ML-r2SCAN with HSE06's shift predicts that amorphous As20Sb29Se51 (remark: a learned potential made the glass; this method failed a lab check) has an estimated Tauc gap of 1.2 eV.